According to ML-r2SCAN+rVV10, a Sr4GeTeI2(011) slab (space group P-1, no. 2) (from the bulk band edges) has an E_vac − E_VBM of 3.1 eV.

According to ML-r2SCAN+rVV10 with HSE06 band edges, monolayer SnO on RuO2(110) (remark: this method failed a lab check) has an n-SBH of 2.3 eV.

At the ML-r2SCAN+rVV10 level, a-As-Se-Ge (43 at.% Se and 9 at.% Ge, balance As) (remark: a learned potential made the glass) shows a density (d) of 4.5 g/cm³.

At the ML-DFT-r2SCAN level, Ba4Nb2TeO12 (space group R3m, no. 160) shows an optical dielectric constant of 4.4.

According to ML-r2SCAN+rVV10, two-layer NaTi2O4(OH) (remark: this method failed a lab check) has a separation energy per unit area of 0.50 J/m^2.

According to ML-DFT-r2SCAN, Li4Sc4Sn3O8 (space group Fmm2, no. 42) has an average linear thermal expansion coefficient at 300 K of 13 ppm/K.

According to ML-r2SCAN+rVV10, Cs2LiGaAs2 (space group Ibam) has a conduction-band effective mass of 0.5 m₀.

According to ML-r2SCAN with HSE06 band edges, a niobium substitutional on zirconium in barium zirconate (space group Pm-3m, no. 221) (remark: further charges may be stable) has an E(0/+) - E_VBM of 3.9 eV.

According to ML-DFT-r2SCAN, the Li_Si–Si_Li double antisite in LiSmSi (space group P4/nmm, no. 129) (charge: 0) has a ΔE for site exchange of a nearby atom pair of 2.1 eV.

According to ML-r2SCAN+rVV10, C6H15Ag6NS5 (space group P-1, no. 2) has a valence-band hole effective mass of 2.5 m₀.

At the ML-DFT-HSE06 level, amorphous aluminum silicon tantalum titanium oxide (Al0.5Si0.26Ta0.16Ti0.08O1.83) (remark: a learned potential made the glass) shows a predicted E_g (with band tails) of 4.6 eV.

At the ML-r2SCAN+rVV10 with HSE06 band edges level, the cubic Xe(100)/tetragonal LuPO4(100) interface shows a valence band offset ΔE_v (positive if lower in LuPO4) of 0.7 eV.